# Predictions of a model fitted to DFT for known or invented materials (not first-principles results)

## Tl (0001)/IrO2 (100)
ML-r²SCAN+rVV10 results
remark: this method failed a lab check
work of interfacial separation per unit area: 1.88 J/m^2

## Al3Sc (111)/Mo-terminated Mo2B (001)
ML-r²SCAN+rVV10 results
remark: this method failed a lab check
work of interfacial separation per unit area: 4.00 J/m^2

## Sn (100)/ZnAl2O4 (001)
ML-r²SCAN+rVV10 results
remark: this method failed a lab check
work of interfacial separation per unit area: 0.47 J/m^2

## Bi (0001)/WO2 (111)
ML-r²SCAN+rVV10 results
remark: this method failed a lab check
work of interfacial separation per unit area: 0.63 J/m^2

## Ca (001)/B-terminated ReB2 (0001)
ML-r²SCAN+rVV10 results
remark: this method failed a lab check
work of interfacial separation per unit area: 2.38 J/m^2

## Co (0001)/TiSi-terminated Ti5Si3 (0001)
ML-r²SCAN+rVV10 results
remark: this method failed a lab check
work of interfacial separation per unit area: 3.90 J/m^2

## Cr(110) on B-ended NbB2(0001) (aluminium diboride structure)
ML-r²SCAN+rVV10 results
remark: this method failed a lab check
work of interfacial separation per unit area: 5.00 J/m^2

## Sb (0001)/YF3 (010)
ML-r²SCAN+rVV10 results
remark: this method failed a lab check
work of interfacial separation per unit area: 0.21 J/m^2